Approximate values from a learned model for real and hypothetical materials

Calculations on Cs3PaSe8 (space group I-42m) with ML-r2SCAN+rVV10 yield a me* of 12 m0.
Calculations on CsNaSe3 (space group Cmc2_1) with ML-r2SCAN+rVV10 yield a me* of 0.5 m0.
With ML-r2SCAN meta-GGA, we obtain for Sm2Hf2O7 (space group Fd-3m) a me* of 0.7 m0.
Calculations on La6TiAg4Te4Se9 (space group I-42m) with ML-r2SCAN+rVV10 yield a me* of 2.2 m0.
With ML-r2SCAN meta-GGA, we obtain for Tm3(PoO3)4F (space group P6_3mc) a me* of 1.2 m0.
With ML-r2SCAN+rVV10, we obtain for HoGe2SBr2F3 (space group C2/m) a me* of 0.5 m0.
Calculations on Sc4Cu3AgSn4Te12 (space group P2_1/c) with ML-r2SCAN+rVV10 yield a me* of 0.6 m0.
With ML-r2SCAN+rVV10, we obtain for GaSeS3 (space group C222_1) a me* of 1.0 m0.
Calculations on C21H48N3LiZn (space group P1) with ML-r2SCAN+rVV10 yield a me* of 2.0 m0.
Calculations on CoZrO4Cl (space group P-1) with ML-r2SCAN+U+rVV10 yield a me* of 4 m0.
With ML-r2SCAN meta-GGA, we obtain for GaTiO3F (space group Cmmm) a me* of 1.6 m0.
With ML-r2SCAN+U, we obtain for ordered Hf0.5Ti0.5F3 (space group Fm-3m) a me* of 2.4 m0.
Calculations on RbTlSiSe2S (space group Pm-3m) with ML-r2SCAN+rVV10 yield a me* of 0.6 m0.
Calculations on Li2Mo3S4 (space group P-1) with ML-r2SCAN+rVV10 yield a me* of 1.4 m0.
With ML-r2SCAN meta-GGA, we obtain for BaCaPuO6 (space group P-1) a me* of 22 m0.
With ML-r2SCAN+rVV10, we obtain for Rb4HoAc3S8 (space group R-3m) a me* of 0.6 m0.
With ML-r2SCAN meta-GGA, we obtain for BaMgAl4O8 (space group Imm2) a me* of 0.4 m0.
Calculations on Cd17Br32 (space group R-3) with ML-r2SCAN+rVV10 yield a me* of 0.3 m0.
Calculations on MgFeCl5 (space group C2/c) with ML-r2SCAN+U+rVV10 yield a me* of 26 m0.
With ML-HSE06 with spin-orbit coupling where it matters, over all directions, we obtain for Sc3B3As2O12 (space group C222) a me* of 1.8 m0.
Calculations on Sr2Bi4Ti5O18 (space group P1) with ML-r2SCAN meta-GGA yield a me* of 1.2 m0.
With ML-r2SCAN meta-GGA, we obtain for Cs2RbVO4 (space group P2_1/m) a me* of 2.3 m0.
Calculations on Ag2CdGeTe3Se (space group Cm) with ML-HSE06 with spin-orbit coupling where it matters yield a me* of 0.10 m0.
Calculations on KCuC2 (space group P42/mmc) with ML-r2SCAN meta-GGA yield a me* of 0.5 m0.
Calculations on K2TiH2F8 (space group P2_1/c) with ML-r2SCAN meta-GGA yield a me* of 48 m0.
With ML-r2SCAN+rVV10, we obtain for Al3Ga3As2P4 (space group I-4m2) a me* of 0.4 m0.
Calculations on Ga21Si2As21 (space group P1) with ML-r2SCAN meta-GGA yield a me* of 0.10 m0.
With ML-r2SCAN meta-GGA, we obtain for K2Ca3H3F7 (space group Cmce) a me* of 1.9 m0.
With ML-r2SCAN meta-GGA, we obtain for CaAs2O6 (space group P-31m) a me* of 0.5 m0.
Calculations on Ag2CdTiTe4 (space group I-42m) with ML-r2SCAN+rVV10 yield a me* of 1.2 m0.
With ML-r2SCAN+rVV10, we obtain for ZrCl2 (space group P-1) a me* of 3 m0.
Calculations on La3NBr6 (space group Pbca) with ML-r2SCAN meta-GGA yield a me* of 19 m0.